formula, symmetry, theory, adsorption energy of H2O calculated with the r²SCAN functional [eV]
V2O(001) surface, P42/mnm, ML-r²SCAN, -0.83